Compound & Space group & Case & Theory & Remark & Acceptor level (0/1-) above E$_{v}$ [eV] \\
\hline
Al$_{4}$AsSb$_{3}$ & P$\bar{4}$3m & substitutional Mg on the Al site (Mg$_{Al}$) & ML-HSE06 & further charges may be stable & 0.06 \\